| Compound | Space group | System | Method | Surface energy [J/m2] |
|---|---|---|---|---|
| Ca2Y2O5 (calcium yttrium oxide) | #164 | (20-21) slab | ML-r2SCAN+rVV10 | 1.20 |
| Al-Sc-Be compound AlSc2Be9 | #166 | (10-11) slab | ML-DFT (r2SCAN) | 2.08 |
| Hf2CrGe (hafnium chromium germanide) | #225 | (331) slab | ML-DFT (r2SCAN) | 1.66 |
| V3SiO6 | I41/amd | (001) surface | ML-DFT (r2SCAN) | 1.63 |